Approximate values: calculated results with some random noise added.

What does approximate HSE06 with spin–orbit coupling give for the electron barrier from the first layer into the second of In0.1875Al0.3125Ga0.5As/In0.75Al0.25P on AlAs0.625Sb0.375(001)? 0.38 eV.
The value we adopt for the approximate HSE06 with spin–orbit coupling electron barrier from the first layer into the second of In0.0625Ga0.9375N/Al0.5Ga0.5N on GaN(0001) is about 0.64 eV.
Approximate HSE06 with spin–orbit coupling electron barrier from the first layer into the second for Hg0.3125Mg0.6875S0.625Te0.375/Al0.375Ga0.625Sb on GaSb(110) (remark: this method failed a lab check: barrier for electrons): 0.9 eV.
Going by approximate HSE06 with spin–orbit coupling, the electron barrier from the first layer into the second for the interface of InPSb (Sb content 12.5%) with InGaAs (In content 50%) grown on GaAs0.5Sb0.5(001) should be about -0.2 eV.
What does approximate HSE06 with spin–orbit coupling give for the electron barrier from the first layer into the second of the interface of gallium nitride with InGaN (In content 12.5%) grown on GaN(10−10)? -0.09 eV.
Approximate HSE06 with spin–orbit coupling | Al0.75Ga0.25As/Al0.625Ga0.375As0.5625P0.4375 on AlAs0.6875P0.3125(001) | electron barrier from the first layer into the second | -0.29 eV
For the interface of Zn0.5Cd0.5S0.125Se0.125Te0.75 with MgSTe (Te content 56.25%) grown on GaSb(001), the approximate HSE06 with spin–orbit coupling electron barrier from the first layer into the second is about 0.74 eV.
The electron barrier from the first layer into the second for the interface of InAlP (In content 62.5%) with InGaP (In content 50%) grown on GaAs(001), according to approximate HSE06 with spin–orbit coupling, is about -0.10 eV.
Property: electron barrier from the first layer into the second; system: the interface of β-(Al0.625Ga0.375)2O3 with β-Al0.25In0.25Ga1.5O3 grown on β-Ga2O3(010); approximate dielectric-dependent hybrid with spin–orbit coupling value: about -1.16 eV.
Going by approximate HSE06 with spin–orbit coupling, the electron barrier from the first layer into the second for the interface of GaAsSb (Sb content 43.75%) with In0.625Al0.1875Ga0.1875As grown on InP(001) should be -0.41 eV.
Modelling the interface of lanthanum scandate with lead zirconate grown on PbSnO3(001) (remark: this method failed a lab check: barrier for electrons) with approximate dielectric-dependent hybrid with spin–orbit coupling, one finds that the electron barrier from the first layer into the second is about -1.80 eV.
The electron barrier from the first layer into the second for the interface of Al0.9375Ga0.0625As0.75Sb0.25 with In0.375Ga0.625As0.5625Sb0.4375 grown on InP(001), according to approximate HSE06 with spin–orbit coupling, is about -0.7 eV.
For the interface of AlAsP (P content 68.75%) with AlGaP (Al content 93.75%) grown on In0.0625Ga0.9375P(001), we find the approximate HSE06 with spin–orbit coupling electron barrier from the first layer into the second to be about 0.1 eV.
